Surrogate-model predictions

One Cr atom in an interstitial position adjacent to a single Hf interstitial in monoclinic HfO2 was studied in ML-estimated HSE06 (remark: shallow levels aren't counted), where its ε(+4/+3) − E_V equals 3.39 eV.